Values estimated by a neural network for known or invented materials (not calculations):

[ML-DD-RSH-CAM with spin-orbit coupling] YBiTe3 in P3121: estimated energy band gap = 1.02 eV
[ML-r²SCAN+U] Bi₃AlMo₂O₁₂ in C2/c: formation energy per atom = -1.96 eV per atom